Calculated results with some random noise added

According to approximate HSE06 hybrid DFT, a Si_In-V_In pair in zinc-blende indium phosphide (F-43m) (remark: Si_In–v_In can rearrange into a lower defect; v_In can rearrange into a lower defect) has an E_bind for Si_In^{+1} + V_In^{-2} -> (Si_In-V_In)^{-1} (energy released on pairing) of 1.1 eV.
At the approximate HSE06 hybrid DFT level, Si on Ga's site next to a vacancy of Ga in wurtzite GaN (P63mc) shows an E_bind for Fermi level at the valence band maximum (energy released on pairing) of 0.08 eV.
According to approximate HSE06 hybrid DFT, a F_O-F_i pair in monoclinic IGZO (P2/m) (an ordered alloy) (remark: F_i can rearrange into a lower defect) has an E_bind for Fermi level at the valence band maximum (energy released on pairing) of -0.28 eV.
According to approximate HSE06 hybrid DFT, a F_O-N_O pair in hexagonal lanthanum oxide (remark: the host may rearrange around F_O–N_O(+5); F_O–N_O(+5) may not be converged; F_O–N_O(+3) has rearranged away from the named sites; the host may rearrange around F_O–N_O(+3)) has a (+5/+3) level relative to the valence band maximum of 1.62 eV.
According to approximate HSE06 hybrid DFT, In on Zn's site next to a vacancy of Zn in zinc-blende ZnSe (F-43m) has an E_bind for neutral pair from neutral constituents (energy released on pairing) of 2.62 eV.
According to approximate HSE06 hybrid DFT, a Zr_In-O_i pair in bixbyite indium oxide (Ia-3) has an E_bind for Fermi level in the middle of the gap (energy released on pairing) of 0.68 eV.
At the approximate HSE06 hybrid DFT level, a Zn_Ga-V_Ga pair in zinc-blende gallium phosphide (remark: Zn_Ga–v_Ga(0) can rearrange into a lower defect; the host may rearrange around Zn_Ga–v_Ga(0); Zn_Ga–v_Ga can rearrange into a lower defect; v_Ga can rearrange into a lower defect) shows an E_bind for neutral pair from neutral constituents (energy released on pairing) of 0.75 eV.
At the approximate HSE06 hybrid DFT level, a N_O-Ti_Hf pair in ferroelectric orthorhombic hafnium oxide (remark: some electrons of N_O–Ti_Hf(-6) may be the host's own; N_O–Ti_Hf(-6) may not be converged) shows an E_bind for Fermi level at the conduction band minimum (energy released on pairing) of -0.83 eV.
According to approximate HSE06 hybrid DFT, an As_Si-V_Si pair in alpha-quartz silica (P3221) (remark: As_Si–v_Si(-1) has rearranged away from the named sites; the host may rearrange around As_Si–v_Si(-1); the host may rearrange around v_Si(-2)) has an E_bind for As_Si^{+1} + V_Si^{-2} -> (As_Si-V_Si)^{-1} (energy released on pairing) of 3.66 eV.
At the approximate HSE06 hybrid DFT level, a Ga_Hf-H_i pair in monoclinic ordered Hf0.5Zr0.5O2 (Pc) (an ordered alloy) shows an E_bind for Ga_Hf^{-1} + H_i^{+1} -> (Ga_Hf-H_i)^{0} (energy released on pairing) of 0.33 eV.
At the approximate HSE06 hybrid DFT level, B migration by the interstitial mechanism in GaSb (F-43m) (zinc-blende, charge +1) shows an energy barrier for three-dimensional migration of 0.69 eV.
At the approximate HSE06 hybrid DFT level, an Al_Sn-Ga_Sn pair in rutile tin dioxide (P42/mnm) shows a (-1/-2) level relative to the valence band maximum of 1.6 eV.
According to approximate HSE06 hybrid DFT, a Nb_W-H_i pair in tungstenite (tungsten disulfide) (P63/mmc) has an E_bind for Nb_W^{-1} + H_i^{+1} -> (Nb_W-H_i)^{0} (energy released on pairing) of 0.92 eV.
According to approximate r2SCAN meta-GGA, vacancy-assisted diffusion of substitutional Pt on Ti sites in cubic titanium carbide (Fm-3m) (rock-salt) (remark: The search reached its limit of time before it had tried every likely hop, so a lower path is likelier than usual; In r2SCAN the search met a form with two or more host atoms on other elements' sites, 3.2 eV under the path's top; The C atoms round a vacancy of Ti can bond to each other in many ways, of which a search meets only some) has an energy barrier for three-dimensional migration of 5.68 eV.
According to approximate r2SCAN meta-GGA, interstitial Mn diffusion in cubic silicon carbide (F-43m) (3C, charge state +2, unpaired electrons: 5) has an energy barrier for three-dimensional migration of 2.58 eV.
At the approximate HSE06 hybrid DFT level, a Mg_Al-Cu_i pair in sapphire (alumina) (remark: Mg_Al–Cu_i can rearrange into a lower defect) shows a (+1/0) level relative to the valence band maximum of 2.96 eV.
According to approximate HSE06 hybrid DFT, a Si_Al-V_As pair in zinc-blende aluminum arsenide (F-43m) (remark: Si_Al–v_As can rearrange into a lower defect) has an E_bind for Si_Al^{+1} + V_As^{-1} -> (Si_Al-V_As)^{0} (energy released on pairing) of 0.66 eV.
At the approximate HSE06 hybrid DFT level, B on Mg's site next to Sc on Mg's site in MgO (Fm-3m) shows a (+1/0) level relative to the valence band maximum of 5.34 eV.
According to approximate HSE06 hybrid DFT, Mg on B's site next to a vacancy of B in h-BN (P63/mmc) (remark: Mg_B–v_B(-1) has rearranged away from the named sites; Mg_B–v_B can rearrange into a lower defect; v_B can rearrange into a lower defect) has an E_bind for Mg_B^{0} + V_B^{-1} -> (Mg_B-V_B)^{-1} (energy released on pairing) of 2.95 eV.
According to approximate HSE06 hybrid DFT, a Ca_Al-Mg_Al pair in wurtzite aluminum nitride has a (0/-1) level relative to the valence band maximum of 1.09 eV.
According to approximate HSE06 hybrid DFT, an O_As-V_As pair in ZB gallium arsenide (remark: the host may rearrange around O_As–v_As(+2); the host may rearrange around O_As–v_As(0); O_As–v_As can rearrange into a lower defect) has a (+2/0) level's depth below the conduction band minimum of 1.11 eV.
At the approximate r2SCAN meta-GGA level, N migration by the vacancy mechanism in ZnO (P63mc) (wurtzite, on O's site, paired with a vacancy of O, charge +1) shows a migration barrier in the (0 0 1) plane of 1.65 eV.
According to approximate HSE06 hybrid DFT, an In_Sn-V_O pair in tetragonal tin monoxide has an E_bind for Fermi level in the middle of the gap (energy released on pairing) of 0.6 eV.
According to approximate HSE06 hybrid DFT, a La_Zr-Mg_Zr pair in monoclinic zirconia (remark: the host may rearrange around La_Zr–Mg_Zr(0); the host may rearrange around La_Zr–Mg_Zr(-1)) has a (0/-1) level relative to the valence band maximum of 0.82 eV.